# Properties predicted by machine learning for materials that may not exist (not first-principles results)

the Ga0.0625In0.9375P/InAs heterojunction, (001) orientation, at the in-plane lattice constant of In0.3125Ga0.6875As was studied in ML-HSE06 + SOC (remark: this method failed a lab check), where its CBM of the second layer relative to the first layer equals -0.5 eV. Within ML-HSE, the (001) facet of Nb4LaKO12 (space group Amm2) (from the bulk band edges) is found to have an ionization potential (IP) of 6.3 eV. Within ML-r²SCAN, CuZnPdF6 (space group Cm) is found to have an effective mass of electrons of 8 m₀. SrCaSi (space group Pnma) (at 300 K) was studied in ML-r²SCAN, where its lattice thermal conductivity κ_l in the absence of isotopic disorder equals 2.6 W/(m K). BeCaSi (space group P63/mmc) was studied in ML-r²SCAN, quasi-harmonic to first order, where its α_V/3 at 300 K (r2SCAN) equals 12 ppm/K. Fe3Te (space group Pm-3m) was studied in ML-r²SCAN, where its compression modulus equals 109 GPa. Within ML-r²SCAN, SnGaCa2 (space group P21/m) is found to have an estimated electronic band gap of 0.0 eV. a-Al2O3 with a crystalline Ta3WN4 overlayer was studied in ML-r²SCAN (remark: a learned potential made the glass; this method failed a lab check), where its effective work function of the metal on the dielectric equals 5.0 eV.